Sr6Ti2GeTe8O4 [Pca21, orthorhombic] by ML-r2SCAN shifted to the HSE06 gap -> efficiency of an ideal solar cell 0.5 μm thick by direct absorption 21.7 %
MgRh6Ge4 [P-6m2, hexagonal] by ML-DFT (r2SCAN) -> interband ε2 (3 eV) 13.3